Formula  Space group  Functional  Ranganathan–Ostoja-Starzewski anisotropy index
NbV2Sb4  Immm, #71  ML-DFT (r2SCAN)  0.42
NaTbO2  R-3m, #166  ML-r2SCAN+rVV10  1.26